# Surrogate-model predictions for known or invented materials (not calculations)

## CoBr₂·6H₂O in C2/m, no. 12
ML-HSE06 results
predicted band gap: 4.61 eV